Estimated by a model fitted to DFT

- zinc monoxide, defect pair of Zn-site Na and interstitial vanadium: ML-predicted HSE06 hybrid DFT pairing energy (positive means attraction) for Fermi level in the middle of the gap 1.87 eV
- wurtzite GaN [P63mc], nearest-neighbour configuration of the S_N substitutional defect and Cu at a site normally held by Ga: ML-predicted HSE06 neutral complex dissociation energy 3.58 eV
- alpha-quartz SiO2, C-on-Si substitution and one Y atom in place of a host Si atom on neighbouring sites: ML-HSE06 (remark: shallow levels aren't counted) ε(+1/0) above the valence band maximum 1.06 eV
- In2O3 [Ia-3], As migration by the interstitial mechanism, bixbyite, charge -1: ML-HSE06 activation energy for migration 1.56 eV
- germanium, +3 state of Cr interstitial: ML-estimated r2SCAN migration barrier 1 eV
- diamond (C), complex of nitrogen in place of one carbon atom and an antimony atom occupying a carbon site: ML-predicted HSE06 (remark: shallow levels aren't counted) E(+2/+1) − E_VBM 2.11 eV
- 2H-MoS2 [P63/mmc], substitutional Zn on the Mo sublattice paired with a H_i interstitial: ML-HSE06 binding energy of the pair in charge state -2 1.36 eV
- SiC [F-43m], Si-site I with an adjacent Si vacancy with charge -1, 3C: estimated r2SCAN long-range migration barrier 4.5 eV
- InGaZnO4 [P2/m], migration of interstitial phosphorus, ordered crystalline, charge +3: surrogate r2SCAN migration barrier 1.68 eV
- InP, Ni_i in the 0 charge state, zinc-blende: ML-predicted r2SCAN activation energy for migration 0.69 eV
- HfO2 [Pca21], interstitial As atoms with charge +3, polar orthorhombic: ML-HSE06 rate-limiting migration barrier 2.23 eV
- alpha-Al2O3, Ag_Al-Zr_Al pair: estimated HSE06 binding energy (positive if they attract) (Ag_Al(+1) + Zr_Al(+1) → Ag_Al–Zr_Al(+2)) -0.05 eV
- wurtzite AlN [P63mc], nitrogen interstitial beside a hydrogen atom at an interstitial site: estimated HSE06 (remark: shallow levels aren't counted) thermodynamic charge transition level (+2/+1) from the valence band 0.83 eV
- zinc-blende SiGe, Al substituting for Si in the first coordination shell of substitutional B on the Si site, an ordered alloy: ML-predicted HSE06 stabilization energy of the pair in Al_Si(-1) + B_Si(-1) → Al_Si–B_Si(-2) -0.28 eV
- wurtzite BeO, Ca occupying one Be site adjacent to the W-on-Be substitution: estimated HSE06 binding energy (positive if they attract) (Ca_Be(0) + W_Be(0) → Ca_Be–W_Be(0)) 0.39 eV
- MgO [Fm-3m], migration of interstitial germanium, rock-salt, charge +4: ML-estimated r2SCAN diffusion barrier 2.48 eV
- silicon, extra F atom between lattice sites adjacent to a single Ag atom replacing Si: ML-predicted HSE06 (remark: shallow levels aren't counted) transition level above valence band (0/-1) 0.84 eV
- hexagonal La2O3, C on La's site next to Mg on La's site: estimated HSE06 binding energy of the +3 complex 0.8 eV
- anatase TiO2 [I41/amd], B substituting for Ti next to one F atom in an interstitial position: estimated HSE06 (remark: shallow levels aren't counted) 0/-1 thermodynamic level (from VBM) 1.39 eV
- zinc-blende GaP, Y atom occupying a Ga site next to a P_i interstitial: surrogate HSE06 (remark: shallow levels aren't counted) ε(+1/0) above the valence band maximum 0.95 eV
- rutile SnO2 [P42/mnm], Si on Sn's site next to interstitial Cr: estimated HSE06 (remark: shallow levels aren't counted) thermodynamic +1/0 level above the valence band 2.77 eV
- quartz-type GeO2, K_i defect adjacent to the Nb_Ge substitutional defect: ML-predicted HSE06 complex binding energy, Nb_Ge(0) + K_i(+1) → Nb_Ge–K_i(+1) 0.24 eV
- alpha-SnO, Lu on the Sn sublattice adjacent to substitutional K on the Sn site: surrogate HSE06 energy released by the reaction K_Sn(-1) + Lu_Sn(-1) → K_Sn–Lu_Sn(-2) -0.24 eV
- orthorhombic YF3, Pt interstitial in charge state +1: ML-estimated r2SCAN rate-limiting migration barrier 1.43 eV